* amorphous B88Al12 oxide: ML-r2SCAN+rVV10 (remark: a learned potential made the glass) formation energy E_f -2.62 eV per atom
* amorphous In44As4Se52: ML-r2SCAN+rVV10 (remark: a learned potential made the glass) formation energy E_f -0.52 eV per atom
* amorphous Co₀.₅₇Fe₀.₁₆Zr₀.₀₆B₀.₂₁: ML-r2SCAN (remark: a learned potential made the glass) formation energy E_f -0.04 eV per atom
* amorphous In₀.₃₅Zn₀.₃₃Sn₀.₃₂O₁.₄₉: ML-r2SCAN+rVV10 (remark: a learned potential made the glass) formation energy E_f -1.71 eV per atom
* amorphous Si78Al15Y7 oxynitride with 60% N: ML-r2SCAN+rVV10 (remark: a learned potential made the glass) formation energy E_f -1.86 eV per atom
* amorphous Zr₀.₇₅Hf₀.₁₅Ti₀.₁O₂: ML-r2SCAN+rVV10 (remark: a learned potential made the glass) formation energy E_f -3.65 eV per atom
* amorphous Cu₀.₆₉Zr₀.₁₃Si₀.₁₈: ML-r2SCAN (remark: a learned potential made the glass) formation energy E_f -0.16 eV per atom
* amorphous aluminum silicon hafnium lanthanum oxynitride (Si/(Al+Si+Hf+La) = 0.06, Hf/(Al+Si+Hf+La) = 0.05, La/(Al+Si+Hf+La) = 0.04, N/(N+O) = 0.39): ML-r2SCAN+rVV10 (remark: a learned potential made the glass) formation energy E_f -2.47 eV per atom